A fitted model's guesses for materials that may not exist:

ML-r²SCAN gives Ba5Ga2FeAs4N2 [Cmce] (at 300 K) a C_V per unit volume of 1.49 MJ/(m³ K).

ML-r2SCAN+rVV10 predicts that MgSc2CdTe5 [P-3m1] (at 300 kelvin) has a C_V per unit volume of 1.35 MJ/(m³ K).

ML-r2SCAN+U predicts that Sr6Ru5O15 [R32] (at 300 K) has a C_V per unit volume of 2.47 MJ/(m³ K).

ML-r²SCAN gives Sr3MgSiO6 [R-3c] (at 300 K) a C_V per unit volume of 2.56 MJ/(m³ K).

ML-r²SCAN predicts that Mg3Ag3SnPtCl6F9 [Cc] (at 300 kelvin) has a C_V per unit volume of 2.14 MJ/(m³ K).

ML-r2SCAN+rVV10 gives Sr3Mn2SbP2 [I4/mmm] (at 300 kelvin) a C_V per unit volume of 1.54 MJ/(m³ K).

ML-r²SCAN predicts that Sr2Hf2AlGa3O12 [R-3c] (at 300 K) has a C_V per unit volume of 2.44 MJ/(m³ K).

ML-r²SCAN gives Ga3LaSe6 [R-3] (at 300 kelvin) a C_V per unit volume of 1.45 MJ/(m³ K).

ML-r²SCAN predicts that Ag2SiSe3 [Cc] (at 300 K) has a C_V per unit volume of 1.57 MJ/(m³ K).

ML-r2SCAN+U predicts that BaSr7MnZr7O24 [R3m] (at 300 kelvin) has a C_V per unit volume of 2.49 MJ/(m³ K).

ML-r²SCAN predicts that La2Si2O7 [P41212] (at 300 kelvin) has a C_V per unit volume of 2.07 MJ/(m³ K).

ML-r²SCAN predicts that GeRuSe [Pmn21] (at 300 kelvin) has a C_V per unit volume of 2.21 MJ/(m³ K).